Approximate values from a learned model for materials that may not exist (not first-principles results)

ML-r²SCAN with HSE06's shift predicts that GaGePTe glass (atomic ratio Ga:Ge:P:Te = 27:9:10:54) (remark: a learned potential made the glass; this method failed a lab check) has an estimated optical gap E_opt from Tauc extrapolation of 0.74 eV.
ML-r²SCAN with HSE06's shift predicts that P19.1Ta9.4O71.4 glass (remark: a learned potential made the glass; this method failed a lab check) has an estimated optical gap E_opt from Tauc extrapolation of 4.87 eV.